Au2Al (space group Fm-3m) by ML-PBEsol+SOC => intrinsic resistivity at 300 K 7.9 uOhm cm
Ta2Fe2Co4Si4B (space group Cccm) by ML-DFT (r2SCAN) => intrinsic resistivity at 300 K 75 uOhm cm
NiPt$_5$ (space group P3m1, #156) by ML-DFT (r2SCAN) => intrinsic resistivity at 300 K 11.9 uOhm cm
C$_3$NbTi$_5$ (space group C2/m, #12) by ML-DFT (r2SCAN) => intrinsic resistivity at 300 K 39.5 uOhm cm
Bi$_2$NbTi (space group I4/mmm, #139) by ML-DFT (r2SCAN) => intrinsic resistivity at 300 K 28.3 uOhm cm
Nb$_2$Si (space group I4/mcm, #140) by ML-DFT (r2SCAN) => intrinsic resistivity at 300 K 42.4 uOhm cm
LaFeRu (space group Imma) by ML-DFT (r2SCAN) => intrinsic resistivity at 300 K 68 uOhm cm
InNi$_2$Si (space group P6$_3$/mmc, #194) by ML-DFT (r2SCAN) => intrinsic resistivity at 300 K 6.6 uOhm cm
B$_2$Fe$_2$Mo (space group P4/mbm, #127) by ML-DFT (r2SCAN) => intrinsic resistivity at 300 K 29.5 uOhm cm
TiNiGe (space group Pnma) by ML-DFT (r2SCAN) => intrinsic resistivity at 300 K 59 uOhm cm
LuIn3 (space group Pm-3m) by ML-DFT (r2SCAN) => intrinsic resistivity at 300 K 12.3 uOhm cm
Pb$_6$RuSc$_2$ (space group P-6m2, #187) by ML-PBEsol+SOC => intrinsic resistivity at 300 K 79 uOhm cm
TiPtAl (space group P-62m) by ML-PBEsol+SOC => intrinsic resistivity at 300 K 110 uOhm cm
In$_5$ReYb (space group P4/mmm, #123) by ML-PBEsol+SOC => intrinsic resistivity at 300 K 27.5 uOhm cm
InRh$_4$Y$_3$ (space group R-3m, #166) by ML-DFT (r2SCAN) => intrinsic resistivity at 300 K 16.1 uOhm cm
Mg6Si2N (space group Fm-3m) by ML-DFT (r2SCAN) => intrinsic resistivity at 300 K 46.0 uOhm cm
CaNi$_2$Sb$_2$ (space group I4/mmm, #139) by ML-DFT (r2SCAN) => intrinsic resistivity at 300 K 24.5 uOhm cm
IrNi$_2$Te$_6$ (space group P-31m, #162) by ML-PBEsol+SOC => intrinsic resistivity at 300 K 28.6 uOhm cm
Pd$_{12}$Sb$_7$Sr$_2$ (space group P-3, #147) by ML-DFT (r2SCAN) => intrinsic resistivity at 300 K 79 uOhm cm
Bi$_2$Sc (space group Cmce, #64) by ML-DFT (r2SCAN) => intrinsic resistivity at 300 K 45.1 uOhm cm
HfMo (space group Pm-3m, #221) by ML-PBEsol+SOC => intrinsic resistivity at 300 K 19.8 uOhm cm
Ag$_2$GaIn$_8$ (space group C2/m, #12) by ML-DFT (r2SCAN) => intrinsic resistivity at 300 K 21.6 uOhm cm
C$_2$TiZr (space group Cm, #8) by ML-DFT (r2SCAN) => intrinsic resistivity at 300 K 21.5 uOhm cm
SrLaGe2 (space group Pmc21) by ML-DFT (r2SCAN) => intrinsic resistivity at 300 K 81 uOhm cm